Predictions of a model fitted to DFT for known or invented materials (not calculations).

With ML-HSE06+SOC, we obtain for the AlGaSb (Al content 87.5%)–In0.5Al0.1875Ga0.3125P0.5Sb0.5 heterointerface, coherently strained to (001)-oriented InSb (remark: this method failed a lab check) an E_v(Al0.875Ga0.125Sb) - E_v(In0.5Al0.1875Ga0.3125P0.5Sb0.5) of -0.11 eV.
Calculations on TlV deposited on a-HfO2 with ML-r2SCAN (remark: a learned potential made the glass; this method failed a lab check) yield an effective work function of 3.92 eV.
With ML-HSE06 on a learned potential's paths, we obtain for aluminum diffusing interstitially in Al8TiGe7 (F-43m, No. 216) (ion charge: 3, path: the easiest) a migration barrier of 0.73 eV.
Calculations on the ScAl3N4 (010) (Cm) [wurtzite (11-20)]/BN (0001) (P6_3/mmc) interface with ML-r2SCAN+rVV10 with HSE06 band edges yield an E_v(ScAl3N4) - E_v(BN) of 0.55 eV.
Calculations on the Pr_{Cd} defect in MgCd2S3 (Imm2, No. 44) with ML-HSE06 (remark: further charges may be stable; 4f levels left out) yield a (0/+) level relative to the valence band maximum of 2.78 eV.
Calculations on amorphous gallium-tellurium-selenium-sulfur (13 at.% Ga, 8 at.% Te, 20 at.% Se and 59 at.% S) with ML-r2SCAN+D3 (remark: a learned potential made the glass) yield a formation energy per atom of -0.13 eV/atom.
With ML-r2SCAN+rVV10, we obtain for C15H13KN2OS2 (P-1, No. 2) a m_h* of 9.9 m_0.
With ML-r2SCAN, we obtain for Cu3Sc2AlO6 (0 0 1) (C2/m, No. 12) an ionization energy of 4.79 eV.
With ML-r2SCAN+rVV10, we obtain for a-B21.5Ta13.2O65.3 (remark: a learned potential made the glass) a Young's modulus (Y) of 60 GPa.
With ML-r2SCAN+U, we obtain for TlFeSbF6 (0 1 -1) (P1, No. 1) (from the bulk band edges) an ionization energy of 5.29 eV.
Calculations on Ba2Pd4Ge3Sb (Cmc2_1, No. 36) with ML-PBEsol yield a shear modulus of 27.9 GPa.
With ML-r2SCAN, we obtain for SrZr2At10 (C2/c, No. 15) a CBM effective mass of 1.85 m_0.